ML-DFT-r2SCAN predicts that Ca2IF7 (space group P21/c) has a clamped-ion dielectric permittivity ε(∞) of 2.50.

ML-DFT-HSE06 predicts that K3Rb3Ce2Cr4S12 (space group C2/m) has an estimated VBM–CBM gap of 1.34 eV.

ML-DFT-r2SCAN gives Sr4MgBeP4 (space group Cmc21) a bulk modulus K of 49.5 GPa.

ML-r2SCAN+rVV10 gives ZnSb2 (space group Pna21) (at 300 K) a phonon thermal conductivity of the isotopically pure crystal of 7.2 W/(m·K).

ML-r2SCAN with HSE06 band edges predicts that a substitutional nitrogen impurity at the oxygen site in VSi2O6 (space group C2/c) (remark: further charges may be stable) has an acceptor level (0/-1) above Ev of 2.08 eV.

ML-DFT-r2SCAN predicts that Ti5BrMn6 (space group Cmmm) has a modulus of elasticity in shear of 48.4 GPa.

ML-DFT-r2SCAN predicts that Ag7Te14Ru3Se8 (space group C2) has an intrinsic resistivity at 300 K of 248 uOhm cm.

ML-RPBE predicts that the (110) surface of PdGe (space group Pm-3m) has an E_ads(N) from RPBE of 1.19 eV.